Predictions of a model fitted to DFT for real and hypothetical materials.

With ML-r2SCAN, we obtain for the Zr5Pb3/Si (001) contact, with segregated Be an interface energy of 0.09 J/m².
With ML-r2SCAN, we obtain for Re2P on Ge(001) an interface energy of 1.44 J/m².
Calculations on the Mn5Ge3/AlN (0001) contact with ML-r2SCAN yield an interface energy of 3.24 J/m².
Calculations on the RuB2/AlGaSb2 (001) contact with ML-r2SCAN yield an interface energy of 1.14 J/m².
Calculations on the ErSb/4H-SiC (0001) contact with ML-r2SCAN yield an interface energy of 1.76 J/m².
With ML-r2SCAN, we obtain for CaBi2 on InAlP2(001) an interface energy of -0.25 J/m².
With ML-r2SCAN, we obtain for CaSi on InGaAs2(110) an interface energy of -0.54 J/m².
Calculations on the Ca5Au2/SiGe (110) contact with ML-r2SCAN yield an interface energy of -0.14 J/m².